Estimates, from a fitted model

For each compound: ML-estimated band gap [eV]; ML-estimated formation enthalpy [eV atom⁻¹]
Li0.75Na2.25Sb: 1.26 -0.59
B0.01Ga0.99N: 3.37 -0.73
As4Ba0.27Pb8.73S15: 1.67 -0.42
SrCl1.92F0.08: 7.57 -2.93
Mg2Ti0.15Si0.85O4 (Pnma): 5.58 -3.18
Cd0.02Al0.98Se0.02Sb0.98: 1.64 -0.26
RbErZnSe3: 2.54 -1.60
Ca3MnRuO7: 1.03 -2.50